hexagonal Li2NbTaS4 in P-6m2 by ML-r²SCAN => cohesive energy E_c including the spin-orbit interaction 5.07 eV per atom
orthorhombic Sr6Si6Bi6Sb2Pt7 in Pnma by ML-r²SCAN => Debye temperature (Θ_D) 220 K